Approximate values from a learned model for materials that may not exist (not first-principles results):

| Formula | Space group | System | Method | Remark | Result |
|---|---|---|---|---|---|
| boron phosphide (BP) | F-43m, no. 216 | silicon-on-phosphorus substitution | ML-HSE | further charges may be stable | acceptor level (0/-) above E<sub>v</sub> 0.17 eV |
| YZnSbO(101) surface | P4/nmm, no. 129 | from the bulk band edges | ML-HSE | - | ionisation energy 3.68 eV |
| Hf(0001) on HfSi(210) (FeB structure) | - | - | ML-r2SCAN+rVV10 | this method failed a lab check | interfacial cleavage energy 3.53 J/m^2 |
| Re(10-11) (P6<sub>3</sub>/mmc) on top of B<sub>4</sub>C(010) (Cm) | - | - | ML-r2SCAN+rVV10 | this method failed a lab check | work of separation (WoS) 5.01 J/m^2 |
| amorphous Fe70Si30 oxide | - | - | ML-r²SCAN | a learned potential made the glass | ε(0) 9.8 |
| Ni<sub>5</sub>Ga<sub>4</sub>Al(110) surface | P4/mmm, no. 123 | - | ML-r²SCAN | - | E<sub>surf</sub> 1.31 J/m^2 |
| SnSb<sub>2</sub>Te<sub>4</sub>(0001) (R-3m)/Cu<sub>2</sub>CdSiTe<sub>4</sub>(001) (I-42m) interface | - | - | ML-r2SCAN+rVV10 with HSE06 band edges | - | VBM of SnSb<sub>2</sub>Te<sub>4</sub> relative to Cu<sub>2</sub>CdSiTe<sub>4</sub> -0.11 eV |
| Fe2IrAl2 | I4/mmm | (112) surface | ML-RPBE | - | energy of hydrogen adsorption with the revised Perdew–Burke–Ernzerhof (RPBE) functional -0.53 eV |
| Ba<sub>3</sub>YTe<sub>4</sub>Pb<sub>9</sub>Se<sub>12</sub> | Cmmm, no. 65 | - | ML-r2SCAN+rVV10 | - | plasma frequency ω<sub>p</sub> 1.64 eV |
| Lu<sub>2</sub>MgTiO<sub>6</sub> | P2<sub>1</sub>/c, no. 14 | - | ML-r2SCAN+rVV10 | - | predicted band gap E<sub>g</sub> 3.75 eV |
| Ca<sub>4</sub>Bi<sub>2</sub>MoO<sub>9</sub> | P-1, no. 2 | - | ML-r²SCAN | - | electronic contribution to the dielectric constant from r2SCAN 5.08 |
| Ba<sub>2</sub>IO<sub>5</sub>(011) surface | Pnma, no. 62 | from the bulk band edges | ML-HSE | - | ionisation energy 4.38 eV |
| ScCu<sub>2</sub>Ga/ZnS(110) Schottky junction | - | - | ML-r²SCAN | - | areal energy density of the interface -0.59 J/m^2 |
| GdZn<sub>3</sub>(20-21) surface | P6<sub>3</sub>/mmc, no. 194 | - | ML-r²SCAN | - | WF 3.76 eV |
| C<sub>17</sub>H<sub>15</sub>ClO<sub>2</sub>S | P-1, no. 2 | - | ML-r2SCAN+rVV10 | - | effective mass of electrons 7.3 m₀ |
| interface of Hg<sub>0.25</sub>Cd<sub>0.6875</sub>Mg<sub>0.0625</sub>Te with Al<sub>0.1875</sub>In<sub>0.8125</sub>Sb on a (110) InSb substrate | - | - | ML-HSE06 + SOC | this method failed a lab check | CBM of In<sub>0.8125</sub>Al<sub>0.1875</sub>Sb relative to Hg<sub>0.25</sub>Cd<sub>0.6875</sub>Mg<sub>0.0625</sub>Te -0.10 eV |
| Ti<sub>2</sub>N(210) (P4<sub>2</sub>/mnm) on top of Pd<sub>5</sub>B<sub>2</sub>(100) (C2/c) | - | - | ML-r2SCAN+rVV10 | this method failed a lab check | work of separation (WoS) 4.02 J/m^2 |
| amorphous Al80Fe20 oxide | - | - | ML-r2SCAN+rVV10 | a learned potential made the glass | E<sub>form</sub> -3.02 eV/atom |
| Y<sub>2</sub>AlInCu<sub>2</sub>Se<sub>6</sub> | P1, no. 1 | - | ML-r²SCAN | - | shear modulus G 22.7 GPa |
| Cs<sub>3</sub>RbBa<sub>4</sub>V<sub>4</sub>S<sub>16</sub> | P1, no. 1 | - | ML-r2SCAN+rVV10 | - | predicted band gap E<sub>g</sub> 1.47 eV |
| FeCu<sub>3</sub>Mn<sub>2</sub> | Cmmm, no. 65 | - | ML-r²SCAN | - | formation enthalpy 0.01 eV/atom |
| Al3Sb on amorphous Al2O3 | - | - | ML-r²SCAN | a learned potential made the glass | work of adhesion W<sub>ad</sub> for rigid separation 1.41 J/m^2 |
| Ca2Mg4Cd2SiTe10 | P43 | - | ML-r2SCAN+rVV10 | without LO-TO splitting | ω<sub>max</sub>(Γ) 340 cm^-1 |
| melt-quenched amorphous Sn<sub>0.58</sub>Sc<sub>0.29</sub>Ga<sub>0.13</sub>O<sub>1.79</sub> | - | - | ML-r2SCAN+rVV10 | a learned potential made the glass | modulus of elasticity 131 GPa |